Machine-learning estimates, not calculations

4H-SiC (space group P63mc), S on Si's site next to interstitial H by ML-HSE06 hybrid DFT → pair binding energy ((S_Si–H_i)^+ formed from S_Si^2+ + H_i^-, isolated defects minus complex) 1.71 eV
HfSiO4 (space group I41/amd), Si on Hf's site next to W on Si's site by ML-estimated HSE06 hybrid DFT → pair binding energy ((Si_Hf–W_Si)^- formed from Si_Hf^- + W_Si^0, isolated defects minus complex) 1.36 eV
wurtzite gallium nitride (space group P6_3mc), complex of iodine on the nitrogen site and a nitrogen self-interstitial by estimated HSE06 hybrid DFT → pair binding energy (EF = Ev + Eg/2, isolated defects minus complex) -0.11 eV
rutile GeO2 (space group P42/mnm), Ca on Ge's site next to Ga on Ge's site by estimated HSE06 hybrid DFT → pair binding energy ((Ca_Ge–Ga_Ge)^+ formed from Ca_Ge^+ + Ga_Ge^0, isolated defects minus complex) 0.98 eV
alpha-quartz silica (space group P3_221), complex of calcium on the silicon site and a silicon vacancy by ML-predicted HSE06 hybrid DFT → pair binding energy ((Ca_Si–V_Si)^6- formed from Ca_Si^2- + V_Si^4-, isolated defects minus complex) -2.29 eV
monoclinic hafnium oxide (space group P2_1/c), complex of iron on the hafnium site and scandium on the hafnium site by ML-predicted HSE06 hybrid DFT → pair binding energy (n-type limit, EF = Ec, isolated defects minus complex) -0.36 eV
α-alumina (space group R-3c), complex of beryllium on the aluminum site and hydrogen at an interstitial site by estimated HSE06 hybrid DFT → pair binding energy ((Be_Al–H_i)^+ formed from Be_Al^0 + H_i^+, isolated defects minus complex) 0.68 eV
diamond cubic Si (space group Fd-3m), Ag on Si's site next to S on Si's site by ML-estimated HSE06 hybrid DFT → pair binding energy (neutral defects, isolated defects minus complex) 2.43 eV
rhombohedral LaAlO3 (space group R-3c), interstitial C next to interstitial K by ML-predicted HSE06 hybrid DFT → pair binding energy ((C_i–K_i)^+ formed from C_i^0 + K_i^+, isolated defects minus complex) 0.37 eV
cubic Cu2O (cuprous oxide) (space group Pn-3m), complex of chlorine on the oxygen site and tungsten on the copper site by ML-estimated HSE06 hybrid DFT → pair binding energy ((Cl_O–W_Cu)^0 formed from Cl_O^- + W_Cu^+, isolated defects minus complex) 0.96 eV
wurtzite AlN (space group P63mc), Hf on Al's site next to Sn on Al's site by ML-HSE06 hybrid DFT → pair binding energy ((Hf_Al–Sn_Al)^2- formed from Hf_Al^- + Sn_Al^-, isolated defects minus complex) 1.27 eV
anatase titanium dioxide, complex of a titanium vacancy and cobalt at an interstitial site by ML-predicted HSE06 hybrid DFT → pair binding energy ((V_Ti–Co_i)^- formed from V_Ti^4- + Co_i^3+, isolated defects minus complex) 2.71 eV